Neural-network predictions for real and hypothetical materials (not calculations).

We ran ML-r2SCAN on a learned potential's paths on O vacancy diffusion in O24Re4Sr11 (I4_1/a) (ion charge: 3, path: the easiest) and found that its migration barrier is 1.08 eV.
When the Ge2MoO6 (01-1) surface (P-1) (from the bulk band edges) is calculated with ML-r2SCAN+U, the ionization potential is 6.88 eV.